# Learned estimates of DFT results for possibly hypothetical materials (not simulated directly)

- Sr3Co2O6 [#139]: ML-r²SCAN+U vt 3.43 km s⁻¹
- Sc3Pt2Al [#227]: ML-DFT (r2SCAN) vt 2.49 km s⁻¹
- Ba2H2CuO2Se2 [I4/mmm]: ML-DFT (r2SCAN) vt 2.18 km s⁻¹
- Ti4ZnGaB2 [P-6m2]: ML-DFT (r2SCAN) vt 4.08 km s⁻¹